compound  space group  functional  surface energy [J/m²]
tetragonal ordered Sn0.75Si0.25(113) slab  P-4m2  ML-r²SCAN+rVV10  0.94